BeHg2Te3 [Cc], Ni on Be's site
functional: ML-r2SCAN+rVV10 with HSE06 band edges
remark: further charges may be stable
trap level Et − Ev (+1/0): 0.02 eV

SrSn₀.₂₅Ti₀.₇₅O₃/SrSnO₃, coherently strained to (001)-oriented BaHf₀.₅Ti₀.₅O₃
functional: an ML model of a dielectric-dependent hybrid + SOC
remark: this method failed a lab check
conduction band offset Ec(SrSnO₃) − Ec(SrSn₀.₂₅Ti₀.₇₅O₃): -0.18 eV

amorphous Si54P46 oxynitride with 44% N
functional: ML-r2SCAN+rVV10
remark: a learned potential made the glass
per-atom formation energy: -1.81 eV atom⁻¹

Ba₂(S₂)F₂ [C2/m]
functional: ML-r2SCAN+rVV10
bulk modulus K: 51.2 GPa

Sr₃Ca₂Mg₄P₆ [P3̄m1]
functional: ML-r2SCAN+rVV10
heat of formation: -1.26 eV atom⁻¹

Sb(011̄2)–1L-WSi₂N₄ interface
functional: ML-r2SCAN+rVV10
rigid work of separation: 0.32 J/m^2

TaC(100)–1L-SnO interface
functional: ML-r2SCAN+rVV10 with HSE06 band edges
remark: this method failed a lab check
barrier height ΦBn: 1.30 eV

LaIr3 [Pm-3m], (110) surface
functional: ML-r²SCAN
WF: 3.60 eV

Ba₇LaGa₄ [R3̄m]
functional: ML-r2SCAN+rVV10
intraband plasma frequency: 1.78 eV

ZrO2 [Pbca], Fe on Zr's site
functional: an ML model of the study of a defect (r2SCAN, against HSE06's band edges)
remark: further charges may be stable
defect formation energy for a midgap Fermi level, minimized over the allowed atomic chemical potentials: 1.04 eV

RhSn₂ contact to Si(110)
functional: ML-r2SCAN with HSE06 band edges
remark: this method failed a lab check
barrier height ΦBn: 0.64 eV

Na(110)–Sn-terminated CaSnO₃(010) (orthorhombic perovskite type) interface
functional: ML-r2SCAN+rVV10
remark: this method failed a lab check
separation work: 1.62 J/m^2

Rb₄Na₃La₃Re₂Se₆O₂₇ [P2₁/c]
functional: ML-r²SCAN
electron effective mass m*: 21.9 m₀

a-(In₂O₃)₀.₃₈₅(SnO₂)₀.₄₆₂(La₂O₃)₀.₁₅₄
functional: ML-r2SCAN+rVV10
remark: a learned potential made the glass
per-atom formation energy: -2.15 eV atom⁻¹

LiHgAuS2 [P2/c]
functional: ML-r2SCAN+rVV10
electron effective mass m*: 0.41 m₀

Al0.5Ga0.5As0.625Sb0.375/InAs0.1875P0.8125 on InP(001)
functional: ML-HSE06 + SOC
remark: this method failed a lab check
conduction band offset Ec(InAs₀.₁₈₇₅P₀.₈₁₂₅) − Ec(Al₀.₅Ga₀.₅As₀.₆₂₅Sb₀.₃₇₅): -0.66 eV

La₈Ga₁₈Sb₄Pt₁₃ [P6̄m2]
functional: ML-r²SCAN
intraband plasma frequency: 2.93 eV

CaCo₄Ge₆ [I4̄2m]
functional: ML-r²SCAN
heat of formation: -0.20 eV atom⁻¹

Sr3SiO [Pnma]
functional: ML-r²SCAN
r2SCAN high-frequency relative permittivity: 11.7

LiCsIn₂Cl₈ [I4̄]
functional: ML-r2SCAN+rVV10
heat of formation: -1.68 eV atom⁻¹

In₀.₆₂₅Ga₀.₃₇₅As₀.₅₆₂₅P₀.₄₃₇₅/Zn₀.₆₂₅Mg₀.₃₇₅Se₀.₁₈₇₅Te₀.₈₁₂₅, coherently strained to (110)-oriented InP
functional: ML-HSE06 + SOC
remark: this method failed a lab check
valence band offset Ev(In₀.₆₂₅Ga₀.₃₇₅As₀.₅₆₂₅P₀.₄₃₇₅) − Ev(Zn₀.₆₂₅Mg₀.₃₇₅Se₀.₁₈₇₅Te₀.₈₁₂₅): 0.10 eV

Ni₂P contact to InAlP₂(110)
functional: ML-r²SCAN
γ_int: 0.92 J/m^2

P₇SbO₂₀ [Cccm]
functional: ML-r2SCAN+rVV10
remark: without LO-TO splitting
maximum zone-center phonon frequency (no LO-TO splitting): 1456 cm-1

(0001)-oriented LuCo₃CuSi surface [P6/mmm]
functional: an ML model of the study of adsorption in HSE06+D4 (starting from r2SCAN's structures)
HSE06+D4 adsorption energy of hydrogen: -0.95 eV